# A fitted model's guesses for possibly hypothetical materials

monoclinic AuPO4 (gold(III) phosphate) in C2/c, #15, Si at the P position; ML-r2SCAN with HSE06 band edges (remark: further charges may be stable); transition level above valence band (0/-1): 1.3 eV
monoclinic ZnP2S6 in C2/c, #15, S interstitial; ML-HSE06 (remark: further charges may be stable); transition level above valence band (0/-1): 2.3 eV
orthorhombic Mg6Bi3Sb in Cmc21, #36, N at the Sb position; ML-DD-RSH-CAM (remark: further charges may be stable); transition level above valence band (0/-1): 0.8 eV
tetragonal LaAgSe2 in P-421m, #113, Ag-on-La antisite; ML-DD-RSH-CAM (remark: further charges may be stable); transition level above valence band (0/-1): 0.2 eV
monoclinic NbVCo2Ge2 in Pm, #6, Ge interstitial; ML-r2SCAN with HSE06 band edges (remark: further charges may be stable); transition level above valence band (0/-1): 1.2 eV
wurtz-stannite Ag2ZnSiS4, Zn-on-Si antisite; ML-r2SCAN with HSE06 band edges (remark: further charges may be stable); transition level above valence band (0/-1): 0.6 eV
trigonal BaCu2GeSe4 in P3121, #152, Cs at the Ba position; ML-r2SCAN+rVV10 with HSE06 band edges (remark: further charges may be stable); transition level above valence band (0/-1): 0.1 eV
cubic Tm3Ag3Sb4 in I-43d, #220, Cd at the Ag position; ML-r2SCAN with HSE06 band edges (remark: further charges may be stable; 4f levels left out); transition level above valence band (0/-1): 0.8 eV